Learned estimates of DFT results for known or invented materials:

ScMn₂O₅ (Pbam) by ML-r2SCAN+U -> hole mass 5.7 m_e
Sr₂Al₃O₆F (P1̄) by ML-DFT-r2SCAN -> hole mass 9.8 m_e
Rb₃TiCl₆ (C2/c) by ML-r2SCAN+U+rVV10 -> hole mass 20.0 m_e
SrVMoO₆ (P1) by ML-r2SCAN+U -> hole mass 9.9 m_e
GaAlSb2 (I-42d) by ML-r2SCAN+rVV10 -> hole mass 0.33 m_e
Cs2Y4MgCu2SiO12 (C2/c) by ML-r2SCAN+U -> hole mass 10.5 m_e
Mg8NbSb3N12 (P2) by ML-DFT-r2SCAN -> hole mass 1.96 m_e
Li₆Fe₄Si₂C₃O₁₉ (P1̄) by ML-r2SCAN+U -> hole mass 18.9 m_e
C₆H₁₂CaO₁₂S₂ (P1̄) by ML-DFT-r2SCAN -> hole mass 11.3 m_e
Be4ZnCd3Se8 (C2) by ML-HSE06 with spin-orbit coupling where it matters, averaged at 300 K, over all directions -> mean hole mass in HSE06 0.68 mₑ
Y₃BSe₆ (Cmc2₁) by ML-r2SCAN+rVV10 -> hole mass 0.76 m_e
(SF3)(BF4) (Pnma) by ML-DFT-r2SCAN -> hole mass 18.9 m_e
ZnPuF₆ (Fm3̄m) by ML-DFT-r2SCAN -> hole mass 7.6 m_e
KCrBr₄ (P2₁/c) by ML-r2SCAN+U -> hole mass 4.6 m_e
Ba3Sn2O5S2 (I4/mmm) by ML-r2SCAN+rVV10, averaged at 300 K -> mean hole mass 1.31 mₑ
C22H12Cl2 (P21/c) by ML-r2SCAN+rVV10 -> hole mass 3.03 m_e
CsRb₃Sr₂Mn₂Cl₁₂ (I4/mmm) by ML-r2SCAN+U+rVV10 -> hole mass 7.9 m_e
Sr₃Te₂Br₂ (R3̄m) by ML-r2SCAN+rVV10 -> hole mass 1.01 m_e
C₈H₂₄ZnTeSi₂ (P1̄) by ML-r2SCAN+rVV10 -> hole mass 8.3 m_e
CaMgSbH (P3m1) by ML-r2SCAN+rVV10 -> hole mass 0.51 m_e
KRbLiZnBr₅ (P2₁) by ML-r2SCAN+rVV10 -> hole mass 3.11 m_e
KCaLaBr₆ (P3̄1c) by ML-r2SCAN+rVV10 -> hole mass 5.6 m_e
SrCaGeS₄ (P2₁/m) by ML-DFT-r2SCAN -> hole mass 0.87 m_e
CsDy₃Be₃Ag₂Te₉ (P2₁) by ML-DFT-r2SCAN -> hole mass 0.51 m_e
Pr2USe5 (Pnma) by ML-r2SCAN+rVV10 -> hole mass 1.94 m_e
RaCr₂F₁₁ (Pc) by ML-DFT-r2SCAN -> hole mass 28.5 m_e
FeBr2Cl (Imm2) by ML-r2SCAN+U+rVV10 -> hole mass 2.16 m_e
K₇Th₆F₃₁ (R3) by ML-DFT-r2SCAN -> hole mass 22.3 m_e
MgNiFe2Mo2O8 (C2/m) by ML-r2SCAN+U -> hole mass 6.5 m_e
Ti₂Mn₁₅Si₃O₄₀ (Pmm2) by ML-r2SCAN+U -> hole mass 6.2 m_e
C₂₆H₂₆N₂O₃S (P1) by ML-r2SCAN+rVV10 -> hole mass 13.0 m_e
CsAs₂Cl₇ (P1̄) by ML-r2SCAN+rVV10 -> hole mass 5.8 m_e